Machine-learning estimates, not calculations

{"formula": "L10 NbIr(101) with a perovskite Ti3AlC(100) overlayer", "xc": "ML-estimated r2SCAN+rVV10", "work of separation (WoS) [J/m2]": 4.04}
{"formula": "rhombohedral NiS(02-21) with a tetragonal Zr2Si(001) overlayer", "xc": "ML-estimated r2SCAN+rVV10", "work of separation (WoS) [J/m2]": 4.21}